Properties predicted by machine learning for possibly hypothetical materials (not simulated directly):

[ML-r2SCAN meta-GGA] MnRh₄Cu₆(3 1 -2) slab [I-42m]: E_surf = 1.84 J/m^2
[ML-r2SCAN meta-GGA] a-Al₀.₇₄Si₀.₁₆La₀.₁O₁.₅₈ (remark: a learned potential made the glass): formation energy per atom = -3.17 eV per atom
[ML-r2SCAN meta-GGA] amorphous Ta49Sc29Si22 oxynitride with 40% N (remark: a learned potential made the glass): predicted electronic gap counting tail states = 2.64 eV
[ML-r2SCAN meta-GGA] YZr₅N₆ [C2/m]: bulk modulus = 249 GPa
[ML-r2SCAN meta-GGA] Tc₃Pt/a-HfO₂ (remark: a learned potential made the glass; this method failed a lab check): gate electrode EWF = 4.30 eV
[ML-r2SCAN with HSE06's shift] a-Hf15.5Al11.8Sc9.6O63.1 (remark: a learned potential made the glass; this method failed a lab check): predicted Tauc gap = 5.63 eV
[ML-r2SCAN meta-GGA] Cu3Ni3S8 [R-3m]: modulus of elasticity in shear = 37.6 GPa
[ML-HSE06 hybrid DFT] CaTe₂O₅ [P4₂/nbc]: predicted band-gap energy = 3.99 eV
[ML-DFT (PBEsol)] La5In2CoSi6O24 [Pm]: heat of formation = -2.84 eV per atom
[ML-r2SCAN meta-GGA] Y4RhSe3 [Cmmm], (100) surface: E_surf = 0.75 J/m^2
[ML-r2SCAN meta-GGA] BiRhGe [P2₁3]: modulus of elasticity in shear = 38.9 GPa
[ML-HSE06 hybrid DFT] Ba₂La₂Sb₃ [I2₁3]: predicted band-gap energy = 0.00 eV
[ML-HSE06+SOC] Al0.5625Ga0.4375As0.625Sb0.375/In0.3125Al0.375Ga0.3125As on InP(001) (remark: this method failed a lab check): valence-band offset (first layer minus the second layer) = 0.24 eV
[ML-r2SCAN meta-GGA] TiFe₃Si₂ [P-3m1]: modulus of elasticity in shear = 169 GPa
[ML-r2SCAN meta-GGA] largely disordered RuSc on amorphous ZrO2 with 4.5 O/nm² between them (remark: a learned potential made the glass; this method failed a lab check): gate electrode EWF = 3.53 eV
[ML-r2SCAN+rVV10] GaSe monolayer contacted by Ti₃C₂Cl₂: unrelaxed work of adhesion = 0.23 J/m^2
[ML-HSE06+SOC] AlSb₀.₁₈₇₅As₀.₈₁₂₅/Ga₀.₇₅Al₀.₂₅As, strained to Al₀.₈₇₅Ga₀.₁₂₅As (001) (remark: this method failed a lab check): valence-band offset (first layer minus the second layer) = -0.05 eV
[ML-r2SCAN+rVV10] amorphous Si71Hf29 oxynitride with 39% N (remark: a learned potential made the glass): Young's modulus (Y) = 134 GPa
[ML-r2SCAN+rVV10 with HSE06 band edges] Pm-3m NiAl(110) on R-3m RbErS2(10-14), fit 3 (remark: this method failed a lab check; 4f levels left out): n-type Schottky barrier height = 1.04 eV
[ML-r2SCAN+rVV10 with HSE06 band edges] BiOI monolayer contacted by VTe₂ (remark: this method failed a lab check): n-type Schottky barrier height = 0.05 eV
[ML-r2SCAN+rVV10] amorphous La51Co30Mg19 oxide (remark: a learned potential made the glass): Young's modulus (Y) = 86 GPa
[ML-r2SCAN meta-GGA] NaCd4Cu7Ge4S16 [Pmn21]: average lattice thermal conductivity κL at 300 K without isotope scattering (Boltzmann transport equation, r2SCAN) = 2.18 W/(m K)
[an ML model of a dielectric-dependent hybrid+SOC] β-Ga₁.₇₅Al₀.₂₅O₃/β-Ga₁.₂₅Y₀.₇₅O₃, strained to β-Ga₂O₃ (−201) (remark: this method failed a lab check): conduction-band offset (second layer minus the first layer) = 0.58 eV
[ML-r2SCAN+rVV10 with HSE06 band edges] TiAl(101) on top of calcite-type CaCO₃(10−14): n-type Schottky barrier height = 2.72 eV
[an ML model of the study of adsorption in HSE06+D4 (starting from r2SCAN's structures)] MnPt₇O₁₆(1 0 -2) slab [P2/m]: E_ads of CO (HSE06+D4) = -1.77 eV
[ML-r2SCAN with HSE06 band edges] stannite Cu₂HgSnS₄, hydrogen in an interstitial position (Hᵢ), in the growth regime where the defect forms most readily (remark: further charges may be stable): E_form (EF at midgap) = 1.14 eV
[ML-HSE06+SOC] In₀.₁₈₇₅Ga₀.₈₁₂₅As₀.₁₈₇₅Sb₀.₈₁₂₅/In₀.₇₅Ga₀.₂₅As₀.₁₈₇₅P₀.₈₁₂₅, strained to In₀.₁₅Ga₀.₈₅As (001) (remark: this method failed a lab check): conduction-band offset (second layer minus the first layer) = -0.26 eV
[ML-r2SCAN+rVV10] Cs2Mg2SnTe4 [C2/m]: modulus of elasticity in shear = 11.9 GPa
[ML-r2SCAN+rVV10] Y₃MgO₄ [P-3m1]: modulus of elasticity in shear = 77 GPa
[ML-RPBE] CaMg₄Zn₂(1 1 0) slab [P4₂/mnm]: ΔE_O (RPBE) = -1.95 eV
[ML-r2SCAN meta-GGA] crystalline Ta₃Os/a-HfO₂, interfacial oxygen 4.5 nm⁻² (remark: a learned potential made the glass): unrelaxed W_sep = 3.50 J/m^2
[ML-r2SCAN meta-GGA] LiYb2InGe2 [Pnma]: bulk modulus = 53 GPa